Formula  Functional  Remark  Valence-band edge of the first layer above that of the second layer [eV]
AlAs$_{0.625}$Sb$_{0.375}$–cadmium sulfide heterointerface, pseudomorphic on InP(001)  ML-HSE06 + SOC  this method failed a lab check  1.47
In$_{0.6875}$Al$_{0.3125}$P–In$_{0.375}$Al$_{0.125}$Ga$_{0.5}$As heterointerface, pseudomorphic on GaAs(001)  ML-HSE06 + SOC  this method failed a lab check  -0.63
Si$_{0.6875}$Ge$_{0.21875}$Sn$_{0.09375}$–Si$_{0.9375}$Sn$_{0.0625}$ heterointerface, pseudomorphic on Si$_{0.5}$Ge$_{0.5}$(001)  ML-HSE06 + SOC  this method failed a lab check  0.24
Al$_{0.3125}$Ga$_{0.6875}$As$_{0.9375}$P$_{0.0625}$–Al$_{0.875}$Ga$_{0.125}$As$_{0.8125}$P$_{0.1875}$ heterointerface, pseudomorphic on GaAs(001)  ML-HSE06 + SOC  this method failed a lab check  0.38
In0.625Ga0.375As/Zn0.625Cd0.375Se on InP(110)  ML-HSE06 + SOC  this method failed a lab check  0.92
Ge/Zn0.375Mg0.625S0.4375Se0.5625 on GaAs(110)  ML-HSE06 + SOC  this method failed a lab check  2.33
Si$_{0.03125}$Ge$_{0.96875}$–In$_{0.4375}$Al$_{0.4375}$Ga$_{0.125}$P heterointerface, pseudomorphic on Ge(110)  ML-HSE06 + SOC  this method failed a lab check  1.30
In$_{0.875}$Ga$_{0.125}$As$_{0.875}$Sb$_{0.125}$–In$_{0.1875}$Al$_{0.8125}$As$_{0.4375}$Sb$_{0.5625}$ heterointerface, pseudomorphic on InP(001)  ML-HSE06 + SOC  this method failed a lab check  0.10
AlAs$_{0.375}$Sb$_{0.625}$–MgS$_{0.5}$Se$_{0.5}$ heterointerface, pseudomorphic on InP(001)  ML-HSE06 + SOC  this method failed a lab check  2.34
AlAs0.75Sb0.25/AlAs on In0.5Al0.5P(001)  ML-HSE06 + SOC  this method failed a lab check  0.50
In0.75Ga0.25As/In0.375Al0.375Ga0.25As0.5Sb0.5 on AlAs0.25Sb0.75(001)  ML-HSE06 + SOC  this method failed a lab check  -0.17
In$_{0.1875}$Al$_{0.8125}$As$_{0.1875}$Sb$_{0.8125}$–AlAs$_{0.25}$Sb$_{0.75}$ heterointerface, pseudomorphic on In$_{0.9375}$Al$_{0.0625}$As(001)  ML-HSE06 + SOC  this method failed a lab check  0.17
germanium–Al$_{0.8125}$Ga$_{0.1875}$P heterointerface, pseudomorphic on AlAs$_{0.8125}$P$_{0.1875}$(001)  ML-HSE06 + SOC  this method failed a lab check  1.46
Si$_{0.5625}$Ge$_{0.4375}$–Si$_{0.28125}$Ge$_{0.71875}$ heterointerface, pseudomorphic on Si(001)  ML-HSE06 + SOC  this method failed a lab check  -0.30
Al$_{0.5625}$Ga$_{0.4375}$As$_{0.6875}$P$_{0.3125}$–Al$_{0.6875}$Ga$_{0.3125}$As$_{0.8125}$Sb$_{0.1875}$ heterointerface, pseudomorphic on GaAs(001)  ML-HSE06 + SOC  this method failed a lab check  -0.40
Al$_{0.5625}$Ga$_{0.4375}$P$_{0.6875}$Sb$_{0.3125}$–germanium heterointerface, pseudomorphic on Si$_{0.75}$Ge$_{0.25}$(001)  ML-HSE06 + SOC  this method failed a lab check  -0.63
In$_{0.125}$Ga$_{0.875}$As$_{0.5625}$P$_{0.4375}$–gallium arsenide heterointerface, pseudomorphic on MgSe(110)  ML-HSE06 + SOC  this method failed a lab check  -0.13
Cd$_{0.5625}$Mg$_{0.4375}$S$_{0.875}$Te$_{0.125}$–InAs$_{0.125}$P$_{0.875}$ heterointerface, pseudomorphic on InP(110)  ML-HSE06 + SOC  this method failed a lab check  -0.85
In$_{0.5}$Al$_{0.5}$As$_{0.5}$P$_{0.5}$–Cd$_{0.4375}$Mg$_{0.5625}$S$_{0.25}$Se$_{0.75}$ heterointerface, pseudomorphic on In$_{0.75}$Al$_{0.25}$As(001)  ML-HSE06 + SOC  this method failed a lab check  1.10
Al$_{0.3125}$Ga$_{0.6875}$As–Zn$_{0.75}$Cd$_{0.25}$S$_{0.4375}$Se$_{0.5625}$ heterointerface, pseudomorphic on GaAs(110)  ML-HSE06 + SOC  this method failed a lab check  1.02
In$_{0.0625}$Al$_{0.9375}$As–Zn$_{0.75}$Mg$_{0.25}$Se heterointerface, pseudomorphic on GaSb(001)  ML-HSE06 + SOC  this method failed a lab check  0.66
In$_{0.4375}$Ga$_{0.5625}$As–GaAs$_{0.8125}$Sb$_{0.1875}$ heterointerface, pseudomorphic on AlAs$_{0.5625}$Sb$_{0.4375}$(001)  ML-HSE06 + SOC  this method failed a lab check  -0.25
In$_{0.1875}$Al$_{0.8125}$As$_{0.5625}$P$_{0.4375}$–Zn$_{0.1875}$Cd$_{0.25}$Mg$_{0.5625}$S$_{0.4375}$Se$_{0.1875}$Te$_{0.375}$ heterointerface, pseudomorphic on In$_{0.625}$Ga$_{0.375}$P(110)  ML-HSE06 + SOC  this method failed a lab check  0.21
In$_{0.5}$Al$_{0.125}$Ga$_{0.375}$As–GaAs$_{0.5625}$Sb$_{0.4375}$ heterointerface, pseudomorphic on InP(001)  ML-HSE06 + SOC  this method failed a lab check  -0.42
In$_{0.625}$Ga$_{0.375}$As–In$_{0.3125}$Al$_{0.6875}$As heterointerface, pseudomorphic on InP(001)  ML-HSE06 + SOC  this method failed a lab check  0.32
GaAs$_{0.125}$P$_{0.875}$–Zn$_{0.25}$Cd$_{0.1875}$Mg$_{0.5625}$S heterointerface, pseudomorphic on MgS(110)  ML-HSE06 + SOC  this method failed a lab check  1.77
In$_{0.0625}$Ga$_{0.9375}$N–aluminum nitride heterointerface, pseudomorphic on GaN(10$\bar{1}$0)  ML-HSE06 + SOC  this method failed a lab check  0.69
In$_{0.125}$Ga$_{0.875}$Sb–indium arsenide heterointerface, pseudomorphic on In$_{0.75}$Ga$_{0.25}$As(001)  ML-HSE06 + SOC  this method failed a lab check  0.72
indium phosphide–Al$_{0.1875}$Ga$_{0.8125}$Sb heterointerface, pseudomorphic on InAs(001)  ML-HSE06 + SOC  this method failed a lab check  -0.80
Hg$_{0.5625}$Mg$_{0.4375}$Se$_{0.1875}$Te$_{0.8125}$–cadmium telluride heterointerface, pseudomorphic on CdTe(001)  ML-HSE06 + SOC  this method failed a lab check  0.00
In0.9375Ga0.0625P/Al0.5625Ga0.4375As0.5Sb0.5 on GaSb(110)  ML-HSE06 + SOC  this method failed a lab check  -0.46
Al0.125Ga0.875As/In0.75Al0.25P on InP(001)  ML-HSE06 + SOC  this method failed a lab check  0.60